Estimates for ideal, clean interfaces

LaSn3(100) [Pm-3m]/Nb3Pt(100) [Pm-3n] junction by ML-predicted r2SCAN+rVV10 → work of separation W_sep 2.99 J/m^2
MoC(10-10) [P-6m2]/AlInP2(001) [P-4m2] [zincblende (100)] junction by ML-predicted r2SCAN+rVV10 (remark: this method failed a lab check: work of separation) → work of separation W_sep 1.5 J/m^2
CoSi2(110)/Ti(0001) interface by ML-predicted r2SCAN+rVV10 (remark: this method has passed no lab check, and failed one on pairs that react) → work of separation W_sep 4.61 J/m^2
WP2(010) [Cmc2_1]/Mo2N(001) [I4_1/amd] junction by ML-predicted r2SCAN+rVV10 → work of separation W_sep 2.24 J/m^2
P63/mmc Zr2InN(0001) on P4/mmm SrNb4O6(001) by ML-predicted r2SCAN+rVV10 → work of separation W_sep 2.48 J/m^2
Pm-3m SrHg(110) on Pm-3n W(100) by ML-predicted r2SCAN+rVV10 → work of separation W_sep 2.4 J/m^2
Ru(10-10) [P6_3/mmc]/VNi3(001) [I4/mmm] junction by ML-predicted r2SCAN+rVV10 → work of separation W_sep 5.76 J/m^2
N-terminated ε-TaN-structured TaN(11−21)/Al3Sc(111) interface by ML-predicted r2SCAN+rVV10 (remark: this method has passed no lab check, and failed one on pairs that react) → work of separation W_sep 2.6 J/m^2
Pd2Si(0001) [P-62m]/ZnF2(101) [P4_2/mnm] junction by ML-predicted r2SCAN+rVV10 (remark: this method failed a lab check: work of separation) → work of separation W_sep 0.76 J/m^2
ZrW2(100) [Fd-3m]/MoGe2(101) [Pnma] junction by ML-predicted r2SCAN+rVV10 → work of separation W_sep 4.61 J/m^2
MoGe2(100) [Pnma]/Sr(10-10) [P6_3/mmc] junction by ML-predicted r2SCAN+rVV10 → work of separation W_sep 2.14 J/m^2
Si(100) [Fd-3m]/Ca2AsI(10-14) [R-3m] junction by ML-predicted r2SCAN+rVV10 → work of separation W_sep 1.03 J/m^2
SrNbO3(010) [Pnma]/Ge(100) [Fd-3m] junction by ML-predicted r2SCAN+rVV10 (remark: this method failed a lab check: work of separation) → work of separation W_sep 1.81 J/m^2
PdSi(011)/Cu(001) interface by ML-predicted r2SCAN+rVV10 (remark: this method has passed no lab check, and failed one on pairs that react) → work of separation W_sep 2.8 J/m^2
YGe(010) [Cmcm]/CdTe(100) [F-43m] junction by ML-predicted r2SCAN+rVV10 (remark: this method failed a lab check: work of separation) → work of separation W_sep 1.14 J/m^2
PtSe2(0001) [P-3m1]/SrTiN2(001) [P4/nmm] junction by ML-predicted r2SCAN+rVV10 (remark: this method failed a lab check: work of separation) → work of separation W_sep 0.66 J/m^2
Ta(110) [Im-3m]/IrF3(10-14) [R-3c] junction by ML-predicted r2SCAN+rVV10 (remark: this method failed a lab check: work of separation) → work of separation W_sep 4.87 J/m^2
Pd4S(100) [P-42_1c]/Bi2SiO5(110) [Cmc2_1] junction by ML-predicted r2SCAN+rVV10 (remark: this method failed a lab check: work of separation) → work of separation W_sep 1.31 J/m^2
Pm-3m YZn(100) on Pmmn Ag3Sn(100) by ML-predicted r2SCAN+rVV10 → work of separation W_sep 2.29 J/m^2
ZrTe5(010) [Cmcm]/La2O3(0001) [P-3m1] junction by ML-predicted r2SCAN+rVV10 (remark: this method failed a lab check: work of separation) → work of separation W_sep 0.32 J/m^2
Ti(10-10) [P6_3/mmc]/Zr2Se(010) [Pnnm] junction by ML-predicted r2SCAN+rVV10 → work of separation W_sep 3.33 J/m^2
CeO2(110)/Os(0001) interface by ML-predicted r2SCAN+rVV10 (remark: this method failed a lab check: a work of adhesion's change between two substrates) → work of separation W_sep 1.72 J/m^2
CuS2(100) [Pa-3]/Rb2O(111) [Fm-3m] junction by ML-predicted r2SCAN+rVV10 (remark: this method failed a lab check: work of separation) → work of separation W_sep 0.61 J/m^2
HfSi(001) [Pnma]/CuAlTe2(110) [I-42d] junction by ML-predicted r2SCAN+rVV10 (remark: this method failed a lab check: work of separation) → work of separation W_sep 1.24 J/m^2
TiAl(001) [P4/mmm]/ZnSe(110) [F-43m] junction by ML-predicted r2SCAN+rVV10 (remark: this method failed a lab check: work of separation) → work of separation W_sep 2.67 J/m^2
CoPt(001) [P4/mmm]/Ir3Si4(100) [Pnma] junction by ML-predicted r2SCAN+rVV10 → work of separation W_sep 4.31 J/m^2
ScB12(111) [Fm-3m]/YNi2(111) [Fd-3m] junction by ML-predicted r2SCAN+rVV10 → work of separation W_sep 5.23 J/m^2
I41md TaP(001) on Fm-3m KF(100) by ML-predicted r2SCAN+rVV10 (remark: this method failed a lab check: work of separation) → work of separation W_sep 0.64 J/m^2
Ti3AlN(111) [Pm-3m]/Bi4Se3(0001) [R-3m] junction by ML-predicted r2SCAN+rVV10 → work of separation W_sep 2.42 J/m^2
Pnma Pd3B(110) on P21/m Ta2Se3(10-1) by ML-predicted r2SCAN+rVV10 → work of separation W_sep 1.09 J/m^2
diamond-structured C(110)/Ni(111) interface by ML-predicted r2SCAN+rVV10 (remark: this method failed its lab check) → work of separation W_sep 4.65 J/m^2
ZrPtGe(100) [Pnma]/MoP(0001) [P-6m2] junction by ML-predicted r2SCAN+rVV10 → work of separation W_sep 4.12 J/m^2